Machine-learning estimates, not calculations

estimated r2SCAN+rVV10 predicts that Cu3Al(021) [Pmmn] on BaCu2Se2(100) [Pnma] (remark: this method failed a lab check: work of separation) has a work of separation W_sep of 1.99 J/m².
estimated r2SCAN+rVV10 predicts that Rh(100) [Fm-3m] on V3Sb(100) [Pm-3n] has a work of separation W_sep of 5.22 J/m².
estimated r2SCAN+rVV10 predicts that WSi2(101) [I4/mmm] on TaN(10-10) [P-6m2] has a work of separation W_sep of 2.14 J/m².
estimated r2SCAN+rVV10 predicts that TiAl(101) on B-ended ScB2(0001) (aluminium diboride structure) (remark: this method has passed no lab check, and failed one on pairs that react) has a work of separation W_sep of 5.6 J/m².
estimated r2SCAN+rVV10 predicts that CuAl(001) [C2/m] on BaMoO3(110) [Pm-3m] has a work of separation W_sep of 1.72 J/m².
estimated r2SCAN+rVV10 predicts that P-6m2 ZrTe(10-10) on Fd-3m Bi2Ru2O7(111) has a work of separation W_sep of 0.63 J/m².
estimated r2SCAN+rVV10 gives ZrC(100) [Fm-3m] on LaVO4(010) [P2_1/c] (remark: this method failed a lab check: work of separation) a work of separation W_sep of 1.3 J/m².
estimated r2SCAN+rVV10 predicts that Pnma Nb2C(201) on P63/mmc Er(0001) has a work of separation W_sep of 3.65 J/m².
estimated r2SCAN+rVV10 predicts that LaSn3(110) [Pm-3m] on Hf5Ge3(10-10) [P6_3/mcm] has a work of separation W_sep of 2.54 J/m².
estimated r2SCAN+rVV10 gives Pnma YCuS2(100) on P63mc KSnAs(10-10) a work of separation W_sep of 0.68 J/m².
estimated r2SCAN+rVV10 predicts that X2 oxyorthosilicate-type Y2SiO5(001) with a Cu(111) overlayer (remark: this method failed a lab check: a work of adhesion's change between two substrates) has a work of separation W_sep of 0.9 J/m².
estimated r2SCAN+rVV10 gives Mo(110) [Im-3m] on FeNi3(110) [Pm-3m] a work of separation W_sep of 5.32 J/m².
estimated r2SCAN+rVV10 predicts that LuRh2(111) [Fd-3m] on Cs2P3(111) [Fmmm] (remark: this method failed a lab check: work of separation) has a work of separation W_sep of 1.27 J/m².
estimated r2SCAN+rVV10 predicts that I4/mcm CuAl2(211) on R-3m KTbS2(10-14) (remark: this method failed a lab check: work of separation) has a work of separation W_sep of 0.94 J/m².
estimated r2SCAN+rVV10 gives R-3m Y2C(0001) on I4/mmm NbPd3(101) a work of separation W_sep of 3.19 J/m².
estimated r2SCAN+rVV10 gives Ni3Sn4(20-1) [C2/m] on RuAl(100) [Pm-3m] a work of separation W_sep of 3.9 J/m².